Estimates for ideal, clean interfaces

## Al(001) on TaN-ended Ta2N(10−11) (ε-Fe2N structure)
surrogate r2SCAN+rVV10 results
remark: this method has passed no lab check, and failed one on pairs that react
interface separation energy: 2.45 J/m2

## C-terminated Ti3AlC(111) covered by Ag(111)
surrogate r2SCAN+rVV10 results
remark: this method has passed no lab check, and failed one on pairs that react
interface separation energy: 2.31 J/m2

## R-3m Bi4Se3(0001) grown on P6_3mc ZnS(0001)A [4H polytype]
surrogate r2SCAN+rVV10 results
remark: this method failed a lab check: work of separation
work of separation per unit area: 0.84 J/m2

## P-3m1 Co2AlSi2(0001) grown on Fm-3m Al(111)
surrogate r2SCAN+rVV10 results
work of separation per unit area: 2.14 J/m2

## Fm-3m NdSb(100) grown on Pm-3n V3Sb(100)
surrogate r2SCAN+rVV10 results
work of separation per unit area: 1.85 J/m2

## Fm-3m InTe(100) grown on Pnma SrRuO3(010)
surrogate r2SCAN+rVV10 results
work of separation per unit area: 1.26 J/m2

## I4/mcm Ir3Si(001) grown on R-3 ZnSnF6(01-12)
surrogate r2SCAN+rVV10 results
remark: this method failed a lab check: work of separation
work of separation per unit area: 0.63 J/m2

## Pm-3m MgAu(111) grown on Pm-3m Fe4N(111)
surrogate r2SCAN+rVV10 results
work of separation per unit area: 2.57 J/m2